Estimates, from a fitted model

# ML-estimated fundamental gap [eV]; ML-estimated mean atomic volume [Å³]; ML-estimated room-temperature thermal conductivity [W/(m K)]
Ag0.3K0.7AsSe2 [Cc], 1.70 28 0.59
aluminum indium arsenide (Al₀.₉₅In₀.₀₅As), 2.23 23 26
Sr₃Se₃BrO₈, 4.32 16.8 1.4
GaAs0.8Sb0.2, 0.96 24 12
rubidium titanium tungsten oxide (RbTi₀.₇W₁.₃O₆), 3.22 14.9 1.5
ZnAlPO₅, 6.58 12.4 3.2
GaAs₀.₉₅Bi₀.₀₅, 1.08 23 14
Na₀.₇₄Li₀.₂₆AsSe₂, 1.71 25 0.79
Rb₃ErP₂O₈ [P2₁], 7.11 16.0 1.3
Ge₆Tl₀.₁Te₉.₉Zn, 0.90 31 0.9
molybdenum tungsten sulfide (Mo₀.₃W₀.₇S₂) [P6₃/mmc], 2.03 17.7 80
Si₀.₉₈Te₀.₀₂O₂, 7.68 13.2 5.2
dysprosium samarium oxide (Dy₁.₅Sm₀.₅O₃), 4.88 15.1 4.1
zirconium zinc oxide (ZrZn₂O₄) [I4/mmm], 4.28 11.8 4.2
GaBiSO6, 4.02 12.3 2.3
Ag₃As₀.₀₁Sb₀.₉₉S₃, 1.92 22 0.31